These calculated values have been blurred a little, so none is exact.

Our approximate HSE06 estimate of the pairing energy for neutral pair from neutral constituents (positive means attraction) for a P–Sb defect pair (P_{Ge}–Sb_{Si}) in zincblende SiGe (F-43m, ordered alloy structure) is 0.1 eV.
Density functional theory with approximate HSE06 + SOC puts the conduction band offset Ec(AlAs0.625Sb0.375) − Ec(CdS0.8125Te0.1875) for the CdS0.8125Te0.1875–AlAs0.625Sb0.375 heterointerface, strained to InP (110) (remark: this method failed a lab check: barrier for electrons) at 1.00 eV.
This section concerns an ErAs/InGaP2(110) Schottky junction (remark: this method failed a lab check: a barrier's change between two contacts on one III–V crystal; this method failed a lab check: a barrier's change between two nitrides or other such compounds on Si or Ge; 4f levels left out), whose Ec − EF at the interface in approximate r²SCAN with HSE06 band edges is 0.9 eV.
[approximate r2SCAN] The energy difference ΔE (substitutional site in the 2nd Si atomic plane minus main interfacial site) for substitutional P on Ge or Si sites at the Ge/Si(001) interface (1.69×10¹⁴/cm²) is 0.02 eV.
This section concerns a vacancy–H defect pair (V_{O}–H_{i}) in monoclinic HfO2 (P21/c) (remark: the atom fills the vacancy), whose pairing energy for neutral pair from neutral constituents (positive means attraction) in approximate HSE06 is 2.86 eV.
The table lists the approximate r2SCAN max. ETS over solute jumps for diffusion of the Ta_{Ge}-V_{Ge} complex in rutile GeO2 (P42/mnm, charge state -3) as 3.40 eV.
Applied to the interface between crystalline HfMoN2 and a-HfO2, with 2 O/nm² at the interface (remark: a learned potential made the glass), approximate r2SCAN gives the unrelaxed W_sep as 4.02 J/m^2.
We consider In0.375Al0.625As/GaAs0.6875Sb0.3125 on In0.9375Ga0.0625P(001), for which the approximate HSE06 + SOC conduction band offset Ec(GaAs0.6875Sb0.3125) − Ec(In0.375Al0.625As) is 0.1 eV.
With the approximate HSE06 functional, the pairing energy for neutral pair from neutral constituents (positive means attraction) for an Al–Ge defect pair (Al_{Ga}–Ge_{Ga}) in GaN works out to -0.06 eV.
What does approximate r²SCAN (VASP, relaxed, spin orbit: False) give for the electron SBH shift of Sn for Si in the film (site 7, with 7 Ti and 3 Si as neighbours) at a contact of amorphous Ti0.62Si0.38 on Si, sample 2? about 0.03 eV.
